Learned estimates of DFT results for real and hypothetical materials (not simulated directly)

crystal, space group, functional, result
(101̄4) rhombohedral BiInS₄Tl₂ surface, R3̄m, ML-r2SCAN meta-GGA, IP 4.83 eV
film of F4̄3m TiPtGe (110) on P6₃/mmc WSe₂ (0001), -, ML-r2SCAN+rVV10 with HSE06 band edges, hole barrier from TiPtGe into WSe₂ 0.51 eV
triclinic N₄WZn₄, P1, ML-r2SCAN meta-GGA, estimated band gap 0.00 eV
monoclinic As₂Sc₆Se₃Te, C2/m, ML-r2SCAN meta-GGA, bare plasma frequency ωpl 3.33 eV